These calculated values have been blurred a little, so none is exact

With approximate HSE06, we obtain for the As monovacancy and the B monovacancy side by side in cubic BAs (remark: v_As–v_B can rearrange into a lower defect) a thermodynamic +1/0 level above the valence band of 0.35 eV.
With approximate HSE06, we obtain for the nearest-neighbour configuration of Ti occupying one Al site and the Ge-on-Al substitution in alpha-Al2O3 in R-3c a thermodynamic +1/-1 level above the valence band of 5.83 eV.
With approximate HSE06, we obtain for the Ca_Hf-Sr_Hf complex in monoclinic HfO2 (remark: the host may rearrange around Ca_Hf–Sr_Hf(-1); the host may rearrange around Ca_Hf–Sr_Hf(-2)) a position of the -1/-2 level above the VBM of 1.07 eV.
With approximate HSE06, we obtain for a nearest-neighbor pair of a Mg_Ga substitution and Hf replacing a Ga atom in β-Ga2O3 a transition level above valence band (+1/0) of 0.13 eV.
With approximate HSE06, we obtain for B on the Si site paired with a F atom at an interstitial site in 4H-SiC in P63mc (remark: B_Si–F_i can rearrange into a lower defect; at or just beyond a band edge in HSE06) a E(+1/0) − E_VBM of 0.27 eV.
With approximate HSE06, we obtain for O vacancy in bixbyite Sc2O3 a ε(+2/+1) referenced to the valence band edge of 2.98 eV.